crystal  theory  remark  result
1L MoTe2/HfSiS  ML-r²SCAN+rVV10 with HSE06 band edges  this method failed a lab check  electron barrier 1.0 eV
film of CaAu5 on Si(110)  ML-r2SCAN  -  interface energy 0.4 J/m²